Estimates for ideal, clean interfaces

estimated r2SCAN+rVV10 run on Nb3Sn (110) with a BaAg5 (11-21) overlayer finished: work of separation per unit area = 2.3 J/m^2
estimated r2SCAN+rVV10 run on Ce (001)/WB (112) stack (remark: this method has passed no lab check, and failed one on pairs that react) finished: interface separation energy = 3.6 J/m^2
estimated r2SCAN+rVV10 run on orthorhombic perovskite BaTiO3 (010) with a Pd (100) overlayer (remark: this method failed a lab check: work of separation) finished: work of separation per unit area = 1.3 J/m^2
estimated r2SCAN+rVV10 run on Pnma NiSi(111) on Imm2 Cu2SnTe3(121) finished: work of separation per unit area = 1.7 J/m^2
estimated r2SCAN+rVV10 run on NbGe2 (10-10) with an YCu5 (10-10) overlayer finished: work of separation per unit area = 2.9 J/m^2
estimated r2SCAN+rVV10 run on BaS3 (100) with a Pd (110) overlayer (remark: this method failed a lab check: work of separation) finished: work of separation per unit area = 2.1 J/m^2
estimated r2SCAN+rVV10 run on Pnma YCrO3(001) on Pbam Bi2Al4O9(010) finished: work of separation per unit area = 0.9 J/m^2
estimated r2SCAN+rVV10 run on Cu2ZnSiTe4 (110) with a CuInSe2 (110) overlayer finished: work of separation per unit area = 0.7 J/m^2
estimated r2SCAN+rVV10 run on hexagonal GaN (0001)A with a SnSe2 (0001) overlayer finished: work of separation per unit area = 0.8 J/m^2
estimated r2SCAN+rVV10 run on Fd-3m Ti2C(111) on P6/mmm LaZn5(0001) finished: work of separation per unit area = 4 J/m^2
estimated r2SCAN+rVV10 run on Re (0001)/BaO-terminated BaZrO3 (001) stack (remark: this method failed a lab check: a work of adhesion's change between two substrates) finished: interface separation energy = 0.8 J/m^2
estimated r2SCAN+rVV10 run on KF (100) with a Co2AlSi2 (0001) overlayer (remark: this method failed a lab check: work of separation) finished: work of separation per unit area = 0.4 J/m^2
estimated r2SCAN+rVV10 run on I4/mmm ZrH2(101) on P4/mbm Ta3B2(100) finished: work of separation per unit area = 3.7 J/m^2
estimated r2SCAN+rVV10 run on HfRu (110) with a NiS (11-20) overlayer finished: work of separation per unit area = 3.1 J/m^2
estimated r2SCAN+rVV10 run on TaBO4 (110) with a BeO (10-10) overlayer finished: work of separation per unit area = 0.6 J/m^2
estimated r2SCAN+rVV10 run on ZnSb2O6 (100) with a TmN (100) overlayer finished: work of separation per unit area = 1.4 J/m^2